Machine-learning estimates, not calculations

estimated r2SCAN+rVV10 run on P4/mmm FePt(101)/R3̄m RbNdO₂(0001) interface (remark: this method failed a lab check: work of separation) finished: work of separation = 0.54 J/m²
estimated r2SCAN+rVV10 run on Ibam Ti₆Ge₅(110)/P4/mmm FePt(001) interface finished: work of separation = 4.92 J/m²